Approximate values: calculated results with some random noise added.

For Mg on Al's site next to a vacancy of Al in rhombohedral LaAlO3 (R-3c), the approximate hybrid DFT (HSE06) metastable double acceptor level (−/2−) above E$_{v}$ is 1.33 eV.
System: Se substituting for Ge in plane 4 (site 3, 1 Ge and 3 Si neighbors) at the a-Ti$_{0.50}$(Si,Ge)0.50/Si$_{0.5}$Ge$_{0.5}$ interface, sample 4; functional: approximate HSE06 + SOC; ΔE$_{seg}$ (bulk reference): -0.30 eV.
Modelling the F–Hf complex (F$_{\mathrm{O}}$–Hf$_{\mathrm{Al}}$) in theta-Al$_{2}$O$_{3}$ (C2/m) with approximate hybrid DFT (HSE06), one finds that the metastable donor level (+/0) below E$_{c}$ is 2.28 eV.
Approximate DFT (r2SCAN) predicts the upper bound for the barrier height of long-range 3-D migration for Cl$_{\mathrm{i}}$ diffusion in monoclinic Al$_{2}$O$_{3}$ (C2/m, θ-phase, q=-1) to be about 3.46 eV.
Approximate DFT (r2SCAN) puts the interfacial segregation energy relative to bulk GaN for a substitutional Zn impurity (Ga or In site) at the In$_{0.25}$Ga$_{0.75}$N/GaN(0001) interface (2.85×10¹⁴ per cm²) at about -0.11 eV.
Method: approximate DFT (r2SCAN); property: peak energy of the highest guest-atom jump; structure: vacancy-assisted diffusion of substitutional Ni on Ta sites in cubic TaC (Fm-3m, rock-salt); value: about 0.36 eV.
The entry for the Ga–Mg complex (Ga$_{\mathrm{Zr}}$–Mg$_{\mathrm{Zr}}$) in m-ZrO$_{2}$ (remark: the host may rearrange around Ga_Zr–Mg_Zr(0)) records the approximate hybrid DFT (HSE06) complex binding energy (neutral defects, energy released on pairing) as 0.97 eV.
